ML estimates for known or invented materials (not simulated directly).

Formula, Space group, System, Theory, Remark, Result
BaPt2Rh2, "P4/nmm, #129", -, ML-r²SCAN, -, estimated bandgap 0.00 eV
Hf2Zr2Os2PdPtSb4, R3m, Pd vacancy, ML-HSE, further charges may be stable, trap level Et − Ev (+/0) 0.42 eV
Sr6SAg2(011) surface, "Immm, #71", -, ML-r²SCAN, -, work function 2.68 eV
bilayer TaO2I, -, -, ML-r2SCAN+rVV10, this method failed a lab check, W_sep 0.275 J m⁻²